Surrogate-model predictions

NaCl(100)/LaOBr(001) by surrogate r2SCAN+rVV10 -> ideal work of separation (W_sep) 0.14 J/m²
Sn(100) in contact with MgAl2O4(001) (spinel type) by surrogate r2SCAN+rVV10 (remark: this method failed a lab check: a work of adhesion's change between two substrates) -> separation work 0.46 J/m²
NiAl(110)/LaInO3(100) by surrogate r2SCAN+rVV10 (remark: this method failed a lab check: work of separation) -> ideal work of separation (W_sep) 1.68 J/m²
Lu(0001)/tetragonal PbTiO3(100) by surrogate r2SCAN+rVV10 (remark: this method failed a lab check: work of separation) -> ideal work of separation (W_sep) 2.97 J/m²